formula, symmetry, case, method, remark, result
ZnSe, P63mc, "Se migration by the vacancy mechanism, charge: -2, path: the easiest", ML-HSE06 on a learned potential's paths, -, activation barrier for hopping 1.56 eV
amorphous Zn61Al30In9 oxide, -, -, ML-r²SCAN+rVV10, a learned potential made the glass, modulus of elasticity 103 GPa
ZnSnSiO5, C2/c, -, ML-DFT-r2SCAN, -, r2SCAN-calculated ε_inf 3.33
a-Hf25.8Y9.1O65.2, -, -, ML-r²SCAN with HSE06's shift, a learned potential made the glass; this method failed a lab check, estimated optical band gap (Tauc) 5.50 eV
"trigonal Sm2O2S(0001) with a hexagonal BN(0001) overlayer, fit 3", -, -, ML-r²SCAN+rVV10 with HSE06 band edges, 4f levels left out, hole barrier from BN into Sm2O2S -0.67 eV
Li4Sr4Sb3As, "P6_3/mmc, #194", -, ML-r²SCAN+rVV10, -, formation enthalpy -1.14 eV per atom
rhombohedral GeSb2Te4(0001) on rhombohedral ZnPtF6(01-12), -, -, ML-r²SCAN+rVV10, this method failed a lab check, W_sep 0.28 J/m²
BaSrAg2S2F2, "P4mm, #99", -, ML-DFT-r2SCAN, without LO-TO splitting, highest optical phonon frequency at Γ 304 cm^-1
Li2Mn(CO3)(PO4), P-1, -, ML-PBEsol+U, -, high-frequency relative permittivity 3.47
Rh(001)/NiGe(011) (MnP structure) stack, -, -, ML-r²SCAN+rVV10, this method failed a lab check, W_sep 3.76 J/m²
monoclinic CaGa4O7(20-1) with a rhombohedral RbSmO2(10-14) overlayer, -, -, ML-r²SCAN+rVV10 with HSE06 band edges, 4f levels left out, hole barrier from RbSmO2 into CaGa4O7 0.89 eV
Cu(001)/WSi-terminated W5Si3(110) (W5Si3 structure) stack, -, -, ML-r²SCAN+rVV10, this method failed a lab check, W_sep 3.89 J/m²
tetragonal KAgO(110) with a hexagonal CdS(11-20) overlayer, -, -, ML-r²SCAN+rVV10 with HSE06 band edges, -, hole barrier from CdS into KAgO -0.36 eV
Sr3MgGe2, "Ibam, #72", "(010)-oriented surface, from the bulk band edges", ML-DFT-HSE06, -, IP 2.37 eV
Y6ZrTe5, Cmc21, (100) surface, ML-RPBE, -, H adsorption energy (RPBE) -0.87 eV
TaHfSi, "P-62m, #189", -, ML-DFT-r2SCAN, without LO-TO splitting, highest optical phonon frequency at Γ 398 cm^-1